| compound | functional | remark | result |
|---|---|---|---|
| R-3m CuRhO2(01-12) on Pbcn BiVO4(010) | ML-r2SCAN+rVV10 with HSE06 band edges | - | ΔEv (CuRhO2 relative to BiVO4) 1.77 eV |
| NaCl-type neodymium nitride (100)/tetragonal Ba2HfS4(001) heterojunction | ML-r2SCAN+rVV10 with HSE06 band edges | 4f levels left out | ΔEv (NdN relative to Ba2HfS4) 1.27 eV |
| monoclinic V2Se9(110)/cubic magnesium aluminate (100) heterojunction | ML-r2SCAN+rVV10 with HSE06 band edges | - | ΔEv (V2Se9 relative to MgAl2O4) 3.23 eV |
| hexagonal Al5C3N(0001)/cubic silicon(110) heterojunction | ML-r2SCAN+rVV10 with HSE06 band edges | - | ΔEv (Al5C3N relative to Si) -0.72 eV |